Estimates, from a fitted model

For each compound: ML-estimated Debye temperature [kelvins]; ML-estimated thermal conductivity [W/(cm K)]; ML-estimated volume per atom [Å³/atom]; ML-estimated formation enthalpy [eV/atom]; ML-estimated melting point [kelvins]
BaMgO2 390, 0.0277, 16.1, -3.0, 1931
SbAsPd 280, 0.073, 20, -0.38, 1054
PLi2 540, 0.0415, 15.0, -0.72, 1224
In0.92Al0.08As 250, 0.087, 27, -0.31, 1167
NaAl0.99Ba0.01Si 370, 0.0419, 21, -0.19, 1066
YbSnIr 210, 0.081, 20, -0.77, 1771
Ti0.59Zr0.41 310, 0.167, 19.9, -0.04, 1686
ScIn12Ru4 260, 0.070, 21, -0.24, 1269
Cu2.1Rh0.9Pd 320, 0.57, 13.0, -0.04, 1355
EuAl4Ge12 300, 0.107, 20, -0.18, 920
Eu(NaAs)2 230, 0.0196, 26, -0.9, 1221
CaSrAs 270, 0.0182, 30, -1.1, 1703
HPt 260, 0.452, 8.8, 0.09, 1032
Ba2Te2SnSe2 160, 0.0068, 35, -1.4, 1297
Zr0.96Hf0.04 [P63/mmc] 270, 0.189, 23, -0.07, 1930
V2Al19.6Mo0.6 460, 0.114, 16.1, -0.16, 1235